Estimated by a model fitted to DFT

- cubic Co2MnGe(100) deposited on trigonal Ta2C(0001): ML-estimated r2SCAN+rVV10 work of separation 5.43 J/m^2
- P63/mmc Ti3Al(10-10) on P63/mmc BaNiO3(10-10): ML-estimated r2SCAN+rVV10 (remark: this method failed a lab check: work of separation) work of separation 5.3 J/m^2
- orthorhombic Pd3Te2(021) deposited on orthorhombic Cr3C2(001): ML-estimated r2SCAN+rVV10 work of separation 2.93 J/m^2
- tetragonal LaOF(001) deposited on cubic TiPtGe(110): ML-estimated r2SCAN+rVV10 work of separation 1.56 J/m^2
- hexagonal PdTe(0001) deposited on cubic LaPb3(111): ML-estimated r2SCAN+rVV10 work of separation 1.91 J/m^2
- hexagonal RhTe(10-11) deposited on tetragonal Bi2O2Te(101): ML-estimated r2SCAN+rVV10 (remark: this method failed a lab check: work of separation) work of separation 1.42 J/m^2
- cubic Au(100) deposited on trigonal Sc2C(01-11): ML-estimated r2SCAN+rVV10 work of separation 2.85 J/m^2
- tetragonal Nb3Si2(100) deposited on hexagonal Hf2S(10-12): ML-estimated r2SCAN+rVV10 work of separation 4.37 J/m^2
- W(111) (Im-3m) deposited on trigonal ThCu2P2(10-11): ML-estimated r2SCAN+rVV10 (remark: this method failed a lab check: work of separation) work of separation 2.9 J/m^2
- I-42m V3S(100) on C2/m Ni3Sn4(100): ML-estimated r2SCAN+rVV10 work of separation 3 J/m^2
- orthorhombic IrGe(001) deposited on rhombohedral Ni3C(11-23): ML-estimated r2SCAN+rVV10 work of separation 3.32 J/m^2
- cubic ZrC(100) deposited on tetragonal Nb21S8(100): ML-estimated r2SCAN+rVV10 work of separation 2.92 J/m^2
- orthorhombic VB(010) deposited on trigonal CaMg2As2(10-11): ML-estimated r2SCAN+rVV10 (remark: this method failed a lab check: work of separation) work of separation 1.76 J/m^2
- cubic LaRh2(111) deposited on hexagonal Nb5N6(0001): ML-estimated r2SCAN+rVV10 work of separation 3.5 J/m^2
- cubic YNi2(111) deposited on tetragonal In(101): ML-estimated r2SCAN+rVV10 work of separation 2.84 J/m^2
- cubic LaNi2(111) deposited on tetragonal RbN3(001): ML-estimated r2SCAN+rVV10 (remark: this method failed a lab check: work of separation) work of separation 0.88 J/m^2
- orthorhombic Cu2SnTe3(121) deposited on tetragonal TaO2(100): ML-estimated r2SCAN+rVV10 work of separation 0.82 J/m^2
- Fd-3m LaNi2(100) on Fm-3m Rb2TeCl6(100): ML-estimated r2SCAN+rVV10 (remark: this method failed a lab check: work of separation) work of separation 2.55 J/m^2
- Fm-3m ScB12(110) on P213 CoSi(110): ML-estimated r2SCAN+rVV10 work of separation 3.33 J/m^2
- cubic BaSnO3(100) deposited on rhombohedral KHoS2(0001): ML-estimated r2SCAN+rVV10 work of separation 0.66 J/m^2
- orthorhombic Ga(001) deposited on rhombohedral Pt3Te4(0001): ML-estimated r2SCAN+rVV10 work of separation 0.65 J/m^2
- Ni(001)/Ta2Si(101) stack: ML-estimated r2SCAN+rVV10 (remark: this method has passed no lab check, and failed one on pairs that react) work of separation 4.86 J/m^2
- Y(0001)/V2C(110) stack: ML-estimated r2SCAN+rVV10 (remark: this method has passed no lab check, and failed one on pairs that react) work of separation 3.2 J/m^2
- monoclinic Ba2ZnO3(010) deposited on cubic PbF2(110): ML-estimated r2SCAN+rVV10 work of separation 0.59 J/m^2
- W(110) (Im-3m) deposited on cubic Pr2O3(110): ML-estimated r2SCAN+rVV10 (remark: this method failed a lab check: work of separation) work of separation 1.89 J/m^2
- Pnma Ca2Ge(001) on Cmcm InPO4(010): ML-estimated r2SCAN+rVV10 work of separation 1.89 J/m^2
- hexagonal Ti2GaN(0001) deposited on orthorhombic Cu3Al(100): ML-estimated r2SCAN+rVV10 work of separation 4.31 J/m^2
- trigonal Ta2C(10-10) deposited on orthorhombic ZrGe(001): ML-estimated r2SCAN+rVV10 work of separation 3.91 J/m^2
- hexagonal Pt2B(0001) deposited on orthorhombic HfGe2(010): ML-estimated r2SCAN+rVV10 work of separation 3.66 J/m^2
- tetragonal V3B2(201) deposited on cubic TiCoSb(110): ML-estimated r2SCAN+rVV10 (remark: this method failed a lab check: work of separation) work of separation 3.95 J/m^2
- Fm-3m Pd(100) on Fm-3m Rh(100): ML-estimated r2SCAN+rVV10 work of separation 5.14 J/m^2
- cubic YB6(111) deposited on rhombohedral La2GeI2(0001): ML-estimated r2SCAN+rVV10 (remark: this method failed a lab check: work of separation) work of separation 0.34 J/m^2